lutetium magnesium bismuth oxide LuMg4Bi7O16 (space group P4/ncc, #130) | ML-r2SCAN meta-GGA | bulk elastic modulus 66 GPa
Hf8Al3AgAuSe3 (space group Amm2) | ML-r2SCAN meta-GGA | bulk elastic modulus 124 GPa